Approximate values from a learned model for real and hypothetical materials (not first-principles results):

Calculations on AlTaO4 (I41md) with ML-r²SCAN yield a largest longitudinal d of 1.9 pC/N.

Calculations on ScO(OH) (P2₁/m) with ML-r²SCAN yield a r2SCAN gap without the coupling of 4.79 eV.

With ML-r²SCAN, we obtain for Cd₁₂In₄Hg₉Au₃ (C2/m) an interband ε2 (1.25 eV) of 44.6.

With ML-r²SCAN, we obtain for PdRh₄ (Pbam) a Poisson ratio of 0.288.

Calculations on Cs₂Si (P4/nbm) with ML-r²SCAN yield a permittivity at 633 nm (ε1) of 2.5.

With ML-r2SCAN+rVV10 with HSE06 band edges, we obtain for germanium incorporated on the aluminum sublattice in AgAl₃As₂Te₂ (P-4m2) (in the growth that favours it most) (remark: further charges may be stable) a formation energy with Fermi level at valence band top (charge +1) of 0.23 eV.

With ML-r2SCAN+rVV10, we obtain for Fm-3m CdO(100) on I4/mmm Ba2SnO4(001) an interface dipole of 1.38 eV.

Calculations on CaMn₂O₄ (Fdd2) with ML-r2SCAN+U yield a vibrational free energy (298 K) of 42 meV/atom.